Formula; Theory; Remark; Unrelaxed W_sep [J/m²]
NbW on amorphous HfO2 with 2 O/nm² between them; ML-DFT-r2SCAN; a learned potential made the glass; 3.25